## KPrTe2(10-14)/CuGaSe2(110)
ML-r2SCAN+rVV10 results
remark: this method failed a lab check
W_sep: 0.42 J/m2

## In(101)/Ru4Si3(001)
ML-r2SCAN+rVV10 results
remark: this method failed a lab check
W_sep: 2.35 J/m2

## ZnGeP2(110)/KCl(110)
ML-r2SCAN+rVV10 results
remark: this method failed a lab check
W_sep: 0.35 J/m2

## I4/mcm Ta2Ni(211) on P-3m1 CaZn2P2(0001)
ML-r2SCAN+rVV10 results
remark: this method failed a lab check
W_sep: 2.79 J/m2

## Cu2ZnSiTe4(110)/YNi2(100), coincidence cell 4
ML-r2SCAN+rVV10 results
remark: this method failed a lab check
W_sep: 2.34 J/m2

## KMgF3(110)/MgS(100)
ML-r2SCAN+rVV10 results
remark: this method failed a lab check
W_sep: 0.67 J/m2

## RbBr(100)/AcBr3(11-20)
ML-r2SCAN+rVV10 results
remark: this method failed a lab check
W_sep: 0.17 J/m2

## Li(110)/KAlF4(001)
ML-r2SCAN+rVV10 results
remark: this method failed a lab check
W_sep: 0.12 J/m2

## ZrSiO4(110)/Gd3NbO7(111)
ML-r2SCAN+rVV10 results
remark: this method failed a lab check
W_sep: 1.77 J/m2

## CaF2(111)/La2O2Te(101)
ML-r2SCAN+rVV10 results
remark: this method failed a lab check
W_sep: 0.43 J/m2

## ZrSiSe(001)/BeO(10-10)
ML-r2SCAN+rVV10 results
remark: this method failed a lab check
W_sep: 0.36 J/m2

## TiW(100) [bcc (100)]/Cu3NbS4(100)
ML-r2SCAN+rVV10 results
remark: this method failed a lab check
W_sep: 2.55 J/m2

## I4/mcm Mo2B(101) on Pca21 ZrO2(210)
ML-r2SCAN+rVV10 results
remark: this method failed a lab check
W_sep: 2.12 J/m2

## In(110)/LaCu2(10-11)
ML-r2SCAN+rVV10 results
remark: this method failed a lab check
W_sep: 1.89 J/m2

## TaAs2(100)/YOF(0001)
ML-r2SCAN+rVV10 results
remark: this method failed a lab check
W_sep: 0.49 J/m2

## Nb2Se(001)/Sn(101)
ML-r2SCAN+rVV10 results
remark: this method failed a lab check
W_sep: 1.06 J/m2